{"compound": "In11W5O28", "space_group": "Pm, No. 6", "method": "ML-DFT (r2SCAN)", "shear modulus [GPa]": 66}
{"compound": "Y2B", "space_group": "Cmcm, No. 63", "method": "ML-DFT (r2SCAN)", "shear modulus [GPa]": 34.3}
{"compound": "Ba2Cr2F10·H2O", "space_group": "Cmce, No. 64", "method": "ML-r2SCAN+U", "shear modulus [GPa]": 27.6}
{"compound": "La4HfSn7", "space_group": "P-3m1, No. 164", "method": "ML-DFT (r2SCAN)", "shear modulus [GPa]": 32.7}
{"compound": "Sc5ZnRu4", "space_group": "P21212", "method": "ML-DFT (r2SCAN)", "shear modulus [GPa]": 55}
{"compound": "ScZrAl", "space_group": "Pnma", "method": "ML-DFT (r2SCAN)", "shear modulus [GPa]": 45.8}
{"compound": "LaThSi2B2Pt4", "space_group": "Cmmm", "method": "ML-DFT (r2SCAN)", "shear modulus [GPa]": 73}
{"compound": "W6Zn2TiN", "space_group": "Fm-3m", "method": "ML-DFT (r2SCAN)", "shear modulus [GPa]": 113}
{"compound": "Zr2NiGa6", "space_group": "P-3m1, No. 164", "method": "ML-DFT (r2SCAN)", "shear modulus [GPa]": 54}
{"compound": "BaFe2B2", "space_group": "I4/mmm", "method": "ML-r2SCAN+rVV10", "shear modulus [GPa]": 46.2}
{"compound": "ordered MnSn0.5Ge0.5", "space_group": "P4mm, No. 99", "method": "ML-DFT (r2SCAN)", "shear modulus [GPa]": 33.2}
{"compound": "Ta5Se3", "space_group": "P6_322, No. 182", "method": "ML-DFT (r2SCAN)", "shear modulus [GPa]": 58}
{"compound": "LiSnAs", "space_group": "P6_3mc, No. 186", "method": "ML-DFT (r2SCAN)", "shear modulus [GPa]": 21.7}
{"compound": "HfCo4Si2Ge2Mo2Pt", "space_group": "P31m, No. 157", "method": "ML-r2SCAN+rVV10", "shear modulus [GPa]": 103}
{"compound": "Hf2Be", "space_group": "P-6m2, No. 187", "method": "ML-DFT (r2SCAN)", "shear modulus [GPa]": 69}
{"compound": "Na2Zn7Ge2As8", "space_group": "P4_2/nmc, No. 137", "method": "ML-r2SCAN+rVV10", "shear modulus [GPa]": 31.3}
{"compound": "EuCr(PO4)2", "space_group": "C2/c", "method": "ML-r2SCAN+U", "shear modulus [GPa]": 56}
{"compound": "SrV3NSe4", "space_group": "Pmmn", "method": "ML-r2SCAN+rVV10", "shear modulus [GPa]": 37.1}
{"compound": "Co5Ge", "space_group": "P-62m, No. 189", "method": "ML-DFT (r2SCAN)", "shear modulus [GPa]": 69}
{"compound": "ordered Mg0.5Zn0.25Hg0.25Te", "space_group": "I-4, No. 82", "method": "ML-r2SCAN+rVV10", "shear modulus [GPa]": 15.4}
{"compound": "Zr6Sc4Pd3Au3", "space_group": "P6_3/mcm, No. 193", "method": "ML-DFT (r2SCAN)", "shear modulus [GPa]": 35.9}
{"compound": "Ta5Ru6Pd", "space_group": "Immm, No. 71", "method": "ML-DFT (r2SCAN)", "shear modulus [GPa]": 92}
{"compound": "La2AgZn6", "space_group": "Fm-3m, No. 225", "method": "ML-DFT (r2SCAN)", "shear modulus [GPa]": 17.3}
{"compound": "Y4La3As", "space_group": "I4/mmm, No. 139", "method": "ML-r2SCAN+rVV10", "shear modulus [GPa]": 24.8}